Estimates, from a fitted model

# ML-estimated energy of formation [eV/atom]; ML-estimated Debye temperature θ_D [kelvin]; ML-estimated shear modulus [GPa]; ML-estimated mean atomic volume [Å³]; ML-estimated melting temperature [kelvins]
CuAsO2 (Pnma, No. 62) | -1.03 308 25.6 13.57 801
NaPS3 | -0.71 224 8.6 23.3 683
FeCrO4 | -1.72 472 43.8 12.28 1330
EuH2AgCO5 | -1.72 302 23.8 11.12 959
Co2Fe0.05Mn0.95Ga | -0.30 384 84 11.92 1559
CdP | -0.17 257 30.4 21.5 1019
FeBrO | -1.25 234 18.7 18.41 1016
NaZnN | -0.23 461 53 12.94 1212